Estimates from a network trained on simulations for known or invented materials (not calculations).

| Compound | Space group | Functional | Shear modulus G [GPa] |
|---|---|---|---|
| YBi2 | I4/m | ML-r²SCAN | 24 |
| Zr4Al2ZnRh | C2 | ML-r²SCAN | 47 |
| Cu2SiIr3Ru3 | R3m | ML-r²SCAN | 130 |
| TiMn2Sb2P6O24 | P2_1/c | ML-r²SCAN | 43 |
| SiO(SO3) | Pna2_1 | ML-r2SCAN+rVV10 | 17 |
| Hf2Pd2AlAu | I-42d | ML-r²SCAN | 50 |
| AlHfSe2 | P4/mmm | ML-r²SCAN | 38 |
| Mg4V3AsH4O16 | P-1 | ML-r2SCAN+rVV10 | 41 |